Ti at the Zn position (TiZn) in trigonal K3Mg2ZnF9 (P-3m1) was studied in ML-DD-RSH-CAM (remark: further charges may be stable), where its donor level (1+/0) above E_v equals 7.8 eV. amorphous As28Sb18S54 was studied in ML-HSE06 (remark: a learned potential made the glass), where its predicted E_gap (excl. tail states) equals 2.4 eV. In and La on each other's sites in LaIn3S6 (P21/m) (charge: 0) was studied in ML-r2SCAN, where its antisite pair formation energy (nearby sites) equals 1.4 eV. Within ML-r²SCAN+rVV10, monoclinic Cs2AgTl3Cl6 (C2/c) is found to have a heat of formation of -1.5 eV atom⁻¹. cubic CaPdAuBi (F-43m) was studied in ML-r2SCAN, where its heat of formation equals -0.6 eV atom⁻¹. Within ML-r²SCAN+rVV10, a-Al52Te48 (remark: a learned potential made the glass) is found to have an E-modulus of 40 GPa. Within ML-r²SCAN+rVV10, monoclinic KSbOS2 (P2_1/m) is found to have a m_e* of 0.5 m0. cubic Zr3SiO8 (P-43m) was studied in ML-r2SCAN, where its predicted band gap equals 4.4 eV. Zn3MgS4 (R3m) was studied in ML-r²SCAN+rVV10, where its bulk modulus B equals 75 GPa. Within ML-r²SCAN+rVV10, Cs3Pu2Hg3PO9 (Cmcm) is found to have an effective hole mass of 4 m0. Within ML-HSE06, on the structure from r²SCAN, tetragonal MgSb2O4 (I-42d) is found to have a high-frequency relative permittivity of 3.9. orthorhombic Tl2VO4(AsO4) (Pmc2_1) was studied in ML-r2SCAN, where its bulk modulus B equals 66 GPa.